Estimates for ideal, clean interfaces

According to ML-r2SCAN+rVV10, C2/m NbTe2(20-1) on Pnma MoGe2(101) has a work of separation W_sep of 1.08 J/m². At the ML-r2SCAN+rVV10 level, Pm-3m NiAl(110) on Pbcn V2C(110) shows a work of separation W_sep of 4.12 J/m². According to ML-r2SCAN+rVV10, Pm-3m Ni3Ge(100) on P6422 TaSi2(10-11) has a work of separation W_sep of 5.45 J/m². At the ML-r2SCAN+rVV10 level, P6/mmm NdGa2(0001) on Fd-3m LaPt2(111) shows a work of separation W_sep of 2.67 J/m². At the ML-r2SCAN+rVV10 level, a film of α-Ti3AlC2 (0001) on orthorhombic Cu3Sn (100) shows a work of separation W_sep of 3.56 J/m². At the ML-r2SCAN+rVV10 level, a film of rutile IrO2 (110) on cubic RuGe (100) (remark: this method failed a lab check: work of separation) shows a work of separation W_sep of 2.26 J/m². According to ML-r2SCAN+rVV10, a film of tetragonal YSi2 (001) on cubic InSb (110) (remark: this method failed a lab check: work of separation) has a work of separation W_sep of 0.78 J/m². At the ML-r2SCAN+rVV10 level, a film of cubic LuPd (100) on tetragonal ZnF2 (101) (remark: this method failed a lab check: work of separation) shows a work of separation W_sep of 2.84 J/m². According to ML-r2SCAN+rVV10, a film of rutile IrO2 (110) on tetragonal Ta4N5 (001) has a work of separation W_sep of 3.75 J/m². According to ML-r2SCAN+rVV10, a film of α-Ga (100) on rhombohedral LaCuO2 (01-12) (remark: this method failed a lab check: work of separation) has a work of separation W_sep of 0.86 J/m². At the ML-r2SCAN+rVV10 level, a film of tetragonal Nb5Se4 (100) on tetragonal HfSiS (001) shows a work of separation W_sep of 0.19 J/m². At the ML-r2SCAN+rVV10 level, a film of rhombohedral KSmS2 (0001) on post-perovskite CaPtO3 (010) shows a work of separation W_sep of 1.62 J/m². At the ML-r2SCAN+rVV10 level, a film of monoclinic Ni3Sn4 (100) on hexagonal AuSn (10-11) shows a work of separation W_sep of 2.24 J/m². At the ML-r2SCAN+rVV10 level, a film of cubic HfW2 (100) on hexagonal Nb4AlC3 (0001) shows a work of separation W_sep of 4.72 J/m². At the ML-r2SCAN+rVV10 level, the Ti (0001)/ZnTiO3 (10−14) interface (remark: this method failed a lab check: a work of adhesion's change between two substrates) shows a work of separation W_sep of 3.53 J/m². At the ML-r2SCAN+rVV10 level, a film of rhombohedral Sb2Te2Se (0001) on rhombohedral AgScO2 (0001) shows a work of separation W_sep of 0.93 J/m². According to ML-r2SCAN+rVV10, a film of CsCl-type HoHg (110) on tetragonal Ca4As2O (103) (remark: this method failed a lab check: work of separation) has a work of separation W_sep of 1.59 J/m². According to ML-r2SCAN+rVV10, F-43m Li2AgSb(110) on F-43m CuCl(110) has a work of separation W_sep of 0.97 J/m². At the ML-r2SCAN+rVV10 level, a film of monoclinic ScTaO4 (110) on c-BN (110) shows a work of separation W_sep of 1.75 J/m². At the ML-r2SCAN+rVV10 level, a film of ZrSi2-type HfGe2 (021) on L12 VIr3 (100) shows a work of separation W_sep of 4.25 J/m². According to ML-r2SCAN+rVV10, Fm-3m LaH2(110) on Cmcm ZrSi2(021) has a work of separation W_sep of 1.6 J/m². At the ML-r2SCAN+rVV10 level, a film of C15 ScNi2 (100) on orthorhombic KO (110) (remark: this method failed a lab check: work of separation) shows a work of separation W_sep of 1.53 J/m². At the ML-r2SCAN+rVV10 level, a film of PuBr3-type DyCl3 (010) on cubic BaF2 (111) shows a work of separation W_sep of 0.25 J/m². At the ML-r2SCAN+rVV10 level, Fm-3m Pt(100) on F-43m InP(111)B (remark: this method failed a lab check: work of separation) shows a work of separation W_sep of 3.35 J/m².